At the ML-r²SCAN+rVV10 level, monoclinic TlCeP2Se6 [P2_1] shows a bulk modulus of 26 GPa.